Crystal, Symmetry, Functional, Result
Au4 Ge2 Mo4 Sc4 Ta1, "Pnma, #62", ML-DFT (r2SCAN), ΘD 323 K
La2 O6 Sn1 Zn1, "R-3, #148", ML-DFT (r2SCAN), phonon free energy at 50 K 53.9 meV/atom